| formula | space group | system | theory | remark | result |
|---|---|---|---|---|---|
| BaAlSi | P4/nmm | (101) surface | an ML model of the study of adsorption in HSE06+D4 (starting from r2SCAN's structures) | - | HSE06-D4 adsorption energy of OH -2.01 eV |
| I$_{2}$MoO$_{6}$ (100) | C2/m, No. 12 | from the bulk band edges | ML-r²SCAN | - | E$_{vac}$ − E$_{VBM}$ 5.97 eV |
| CdNi$_{2}$Sc$_{6}$ | C2/m, No. 12 | - | ML-r²SCAN | - | heat of formation -0.24 eV atom⁻¹ |
| PtTi/amorphous SiO$_{2}$ stack | - | - | ML-r²SCAN | a learned potential made the glass | W$_{sep}$ (unrelaxed) 1.97 J/m2 |